| crystal | theory | work of adhesion W_adh for rigid separation [J m⁻²] |
|---|---|---|
| monolayer gallium selenide in contact with iridium oxide (110) | ML-r²SCAN+rVV10 | 0.42 |
| monolayer MoSSe (S side down) on PdTe2 | ML-r²SCAN+rVV10 | 0.29 |
| monolayer α-In₂Se₃ (octahedral indium down) in contact with hafnium nitride (100) | ML-r²SCAN+rVV10 | 2.49 |
| monolayer antimony telluride in contact with hafnium nitride (100) | ML-r²SCAN+rVV10 | 1.57 |
| monolayer molybdenum disulfide in contact with ruthenium(101̄0) | ML-r²SCAN+rVV10 | 1.84 |
| monolayer hafnium diselenide in contact with nickel(111) | ML-r²SCAN+rVV10 | 1.13 |
| monolayer WSe2 on Sb(0001) | ML-r²SCAN+rVV10 | 0.26 |
| monolayer gallium selenide in contact with gold(110) | ML-r²SCAN+rVV10 | 0.59 |
| monolayer tungsten diselenide in contact with titanium(112̄0) | ML-r²SCAN+rVV10 | 1.73 |
| monolayer bismuth selenide in contact with titanium(112̄0) | ML-r²SCAN+rVV10 | 6.17 |
| monolayer GeS on PtTe2 | ML-r²SCAN+rVV10 | 0.33 |
| monolayer α-In₂Se₃ (tetrahedral indium down) in contact with vanadium diselenide | ML-r²SCAN+rVV10 | 0.24 |
| monolayer zirconium diselenide in contact with PdBi₂ | ML-r²SCAN+rVV10 | 0.46 |
| monolayer gallium telluride in contact with zirconium(0001) | ML-r²SCAN+rVV10 | 2.22 |
| monolayer platinum diselenide in contact with rhodium(110) | ML-r²SCAN+rVV10 | 1.98 |
| monolayer tungsten diselenide in contact with rhodium ditelluride | ML-r²SCAN+rVV10 | 0.32 |
| monolayer bismuth selenide in contact with copper(111) | ML-r²SCAN+rVV10 | 1.09 |
| monolayer tin selenide in contact with zinc(101̄0) | ML-r²SCAN+rVV10 | 0.57 |
| monolayer arsenene on Ga(010) | ML-r²SCAN+rVV10 | 0.92 |
| monolayer gallium telluride in contact with nickel disilicide (111) | ML-r²SCAN+rVV10 | 0.31 |
| monolayer phosphorene in contact with cadmium(101̄0) | ML-r²SCAN+rVV10 | 0.51 |
| monolayer zirconium nitride chloride in contact with niobium(110) | ML-r²SCAN+rVV10 | 0.78 |
| monolayer WSSe (S side down) in contact with nickel monoaluminide (110) | ML-r²SCAN+rVV10 | 0.65 |
| monolayer bismuth oxybromide in contact with indium(101) | ML-r²SCAN+rVV10 | 0.31 |